Estimates for ideal, clean interfaces

ML-estimated r²SCAN+rVV10 predicts that Cu₃Au(111) on top of silica(0001) (quartz structure) (remark: this method failed a lab check: a work of adhesion's change between two substrates) has a W_sep of 0.4 J m-2.

ML-estimated r²SCAN+rVV10 predicts that cubic LaPb₃(100) on a cubic Co₂MnGa(111) substrate has a W_sep of 2.7 J m-2.